{"compound": "iridium", "space_group": "Fm-3m", "system": "dilute La solute", "method": "ML-r²SCAN", "solution energy referenced to the solute's elemental chemical potential [eV]": 1.77}
{"compound": "AlAg3Mg(001) surface", "space_group": "Cmcm", "method": "ML-r²SCAN", "work function [eV]": 4.33}
{"compound": "amorphous Se-Sb-Si (15 at.% Sb and 9 at.% Si, balance Se)", "method": "ML-r²SCAN+D3", "remark": "a learned potential made the glass", "E_form [eV per atom]": -0.13}
{"compound": "titanium", "space_group": "P6_3/mmc", "system": "dilute Mg solute", "method": "ML-r²SCAN", "solution energy referenced to the solute's elemental chemical potential [eV]": 0.65}
{"compound": "Zn11Ti3(012) surface", "space_group": "Immm", "method": "ML-r²SCAN", "work function [eV]": 4.28}
{"compound": "PdSc2O6", "space_group": "P4_2/mnm", "method": "ML-r²SCAN", "G-modulus [GPa]": 66}
{"compound": "PdCuCl6", "space_group": "C2/m", "method": "ML-r²SCAN+rVV10", "effective mass (holes) [m_0]": 3.3}
{"compound": "amorphous silicon zinc indium oxide (Si0.52Zn0.32In0.16O1.6)", "method": "ML-r²SCAN+rVV10", "remark": "a learned potential made the glass", "elastic modulus (E) [GPa]": 77}
{"compound": "Pd(111) on TaN(11−20) (ε-TaN structure)", "method": "ML-r²SCAN+rVV10", "remark": "this method failed a lab check", "interface separation energy [J/m²]": 2.60}
{"compound": "Mg2Zr6Sb", "space_group": "Fm-3m", "system": "neutral missing Sb atom (v_Sb), Sb-rich conditions", "method": "ML-r²SCAN", "defect formation enthalpy ΔH_f [eV]": 4.11}
{"compound": "W8Na3N12", "space_group": "C2/m", "system": "neutral missing N atom (v_N), N-rich conditions", "method": "ML-r²SCAN", "defect formation enthalpy ΔH_f [eV]": 1.70}
{"compound": "Ga3V2Tb2(001) surface", "space_group": "Cmcm", "method": "ML-r²SCAN", "work function [eV]": 3.58}